Machine-learning estimates for possibly hypothetical materials:

crystal; symmetry; system; functional; remark; result
Be3Zn4CdS8; I4/mmm; T = 300 K; ML-DFT (r2SCAN); -; isotopically pure κph 6.1 W m⁻¹ K⁻¹
amorphous Ga62Zn21In9Sn8 oxide; -; -; ML-r2SCAN+rVV10; a learned potential made the glass; E-modulus 112 GPa
Sr4AlNbO8; P21/c; lanthanum substituting for strontium (La_{Sr}); ML-hybrid DFT (HSE06); further charges may be stable; (+/0) CTL above the VBM 4.04 eV
Ag(111) on a Sb2O3(100) substrate; -; -; ML-r2SCAN+rVV10; this method failed a lab check; work of separation 0.36 J m⁻²
Ag2HgTcF8; Cc; -; ML-hybrid DFT (HSE06); -; predicted band-gap energy 2.72 eV
Sb2Si3S6; P-1; -; ML-r2SCAN+D4; -; G-modulus 8.9 GPa
Cr; Im-3m; isolated Bi solute atom; ML-DFT (r2SCAN); -; solution energy relative to the elemental solute 2.97 eV
Ta2Nb2Ni2Ag3; Cmmm; neutral nickel vacancy (V_{Ni}), under nickel-rich conditions; ML-DFT (r2SCAN); -; defect formation energy 2.16 eV
Ba2Pt3Sn5; Ibam; (1 2 1) surface plane; ML-DFT (r2SCAN); -; vacuum work function 3.55 eV
LaS(100)/SrAg5(10-10) interface; -; -; ML-r2SCAN+rVV10; this method failed a lab check; work of separation 1.32 J m⁻²
Gd2UHfO8; R-3m; -; ML-DFT (PBEsol); -; G-modulus 80 GPa
AgTaO3/YScO3 on LaAl0.25In0.75O3(001); -; -; an ML model of a dielectric-dependent hybrid + SOC; this method failed a lab check; valence band offset (AgTaO3 relative to YScO3) 0.57 eV